non-crystalline 68ZrO₂-32SnO₂ (mol%) by ML-r2SCAN+rVV10 (remark: a learned potential made the glass) -> ΔE_f -3.05 eV/atom
amorphous Si83Ba14Al3 oxide by ML-r2SCAN+rVV10 (remark: a learned potential made the glass) -> ΔE_f -3.05 eV/atom
non-crystalline As₃₆S₁₇Si₄₇ by ML-r2SCAN+rVV10 (remark: a learned potential made the glass) -> ΔE_f -0.08 eV/atom
amorphous Al55W45 oxynitride with 50% N by ML-r2SCAN+rVV10 (remark: a learned potential made the glass) -> ΔE_f -1.84 eV/atom
non-crystalline 63.9ZnO-23.1In₂O₃-12.9Al₂O₃ (mol%) by ML-r2SCAN+rVV10 (remark: a learned potential made the glass) -> ΔE_f -1.97 eV/atom
amorphous Ge4Se96 by ML-r2SCAN+rVV10 (remark: a learned potential made the glass) -> ΔE_f 0.06 eV/atom
non-crystalline 64ZnO-22SiO₂-14WO₃ (mol%) by ML-r2SCAN+rVV10 (remark: a learned potential made the glass) -> ΔE_f -2.10 eV/atom
non-crystalline 46In₂O₃-15.3Ga₂O₃-24.2SnO₂-14.5WO₃ (mol%) by ML-r2SCAN+rVV10 (remark: a learned potential made the glass) -> ΔE_f -1.87 eV/atom
non-crystalline Si₅₈B₃₅Mo₇ by ML-r2SCAN (remark: a learned potential made the glass) -> ΔE_f 0.24 eV/atom
non-crystalline 81SiO₂-13.1La₂O₃-6P₂O₅ (mol%) by ML-r2SCAN+rVV10 (remark: a learned potential made the glass) -> ΔE_f -3.10 eV/atom
non-crystalline 61.3Al₂O₃-27.4ZrO₂-11.3HfO₂ (mol%) by ML-r2SCAN+rVV10 (remark: a learned potential made the glass) -> ΔE_f -3.34 eV/atom
amorphous Si75C11N14 at 2.398 g/cm³ by ML-r2SCAN+rVV10 (remark: a learned potential made the glass) -> ΔE_f 0.02 eV/atom
non-crystalline 46Y₂O₃-35HfO₂-19BaO (mol%) by ML-r2SCAN+rVV10 (remark: a learned potential made the glass) -> ΔE_f -3.73 eV/atom
amorphous In41Hf33Zn18Sn8 oxide by ML-r2SCAN+rVV10 (remark: a learned potential made the glass) -> ΔE_f -2.45 eV/atom
non-crystalline 70Ta₂O₅-30Y₂O₃ (mol%) by ML-r2SCAN+rVV10 (remark: a learned potential made the glass) -> ΔE_f -3.28 eV/atom
non-crystalline Y₀.₃₆In₀.₃₁Ti₀.₁₈Si₀.₁₅O₁.₂₃₂N₀.₂₈₉ by ML-r2SCAN+rVV10 (remark: a learned potential made the glass) -> ΔE_f -2.72 eV/atom
non-crystalline 50MgO-50SnO₂ (mol%) by ML-r2SCAN+rVV10 (remark: a learned potential made the glass) -> ΔE_f -2.24 eV/atom
non-crystalline Sb₃₇Ge₂₃Se₄₀ by ML-r2SCAN+rVV10 (remark: a learned potential made the glass) -> ΔE_f -0.05 eV/atom
non-crystalline 86.5HfO₂-4.2B₂O₃-9.4CaO (mol%) by ML-r2SCAN+rVV10 (remark: a learned potential made the glass) -> ΔE_f -3.64 eV/atom
non-crystalline 71.4SrO-20.5SiO₂-8.1Ga₂O₃ (mol%) by ML-r2SCAN+rVV10 (remark: a learned potential made the glass) -> ΔE_f -3.03 eV/atom
non-crystalline 46.7SnO₂-23.3ZnO-11.1In₂O₃-18.9WO₃ (mol%) by ML-r2SCAN+rVV10 (remark: a learned potential made the glass) -> ΔE_f -1.84 eV/atom
a-Fe₅₅B₃₀Nb₈P₇ by ML-r2SCAN (remark: a learned potential made the glass) -> ΔE_f -0.10 eV/atom
non-crystalline Ge₂₄Sb₁₆Te₆₀ by ML-r2SCAN+rVV10 (remark: a learned potential made the glass) -> ΔE_f 0.04 eV/atom
non-crystalline Sc₆₇H₂₅B₈ (2.536 g/cc) by ML-r2SCAN+rVV10 (remark: a learned potential made the glass) -> ΔE_f -0.13 eV/atom